A machine-learned model estimated all of the following values to approximate the stated functional; they are not calculations or measurements. Some random noise has been added.

Property: relaxed separation work; system: Ag(001) on rutile-type SnO2(101) with C at a coverage of 3/4 ML where the two meet (remark: this method failed a lab check: a work of adhesion's change between two substrates); surrogate r2SCAN+rVV10 value: 0.9 J/m².
What does surrogate HSE06 give for the binding energy (cost of moving the two defects far apart, all species neutral) of Li substituting for Ti and the Cl_i defect in adjacent positions in the rutile TiO2 lattice? 2.9 eV.
System: interstitial Cl at the Ta5B6/Si(110) interface (remark: an idealized interface); functional: surrogate r2SCAN; dopant segregation energy (best interface site relative to the semiconductor interior, negative if the interface is preferred): -2.7 eV.
Surrogate HSE06 | a vacant C site directly beside the Sb_Si substitutional defect in 4H-SiC | neutral-pair binding energy | 2.5 eV
With the surrogate HSE06 functional, the total binding energy (energy released on assembling the neutral cluster from isolated neutral defects) for the NSb2V cluster in Si works out to 6.0 eV.
Modelling the V_Ga defect directly beside a single W atom replacing Ga in zinc-blende GaSb with surrogate HSE06, one finds that the defect binding energy (pair and separate parts all uncharged, positive means bound) is 0.2 eV.
The surrogate HSE06 prediction for the binding energy (neutral pair relative to its separate neutral parts, positive if bound) of interstitial Ni immediately neighbouring the F_i defect in C is 4.2 eV.
Within the surrogate r2SCAN approximation, the interface segregation energy for one Nb atom in an interstitial position at the Ge(110) face beneath a layer of Sc (hcp) (remark: an idealized interface) takes the value about -2.30 eV.
With surrogate HSE06, the complex binding energy (sum of the two neutral formation energies minus that of the neutral pair) for the Cr-on-Ge substitution next to the Ba-on-Ge substitution in Ge (Fd-3m) is 1.7 eV.
In the case of an interstitial Hf atom at the Si(001) face beneath a layer of Rh2Sb (remark: an idealized interface), the dopant segregation energy (positive if the dopant prefers the semiconductor interior to every interface site) from surrogate r2SCAN is about -2.3 eV.
The value we adopt for the surrogate HSE06 defect binding energy (pair and separate parts all uncharged, positive means bound) of the nearest-neighbour pair of one Ni atom in place of a host Si atom and Cr at a site normally held by Si in Si (Fd-3m) is 0.85 eV.
The relaxed interfacial work of separation that surrogate r2SCAN assigns to the AgMg(110)/rhombohedral MoB2-type MoB2(10-14) boundary decorated with 4.3e14 S atoms per square centimetre (remark: not checked against measurements) is 1.24 J/m².
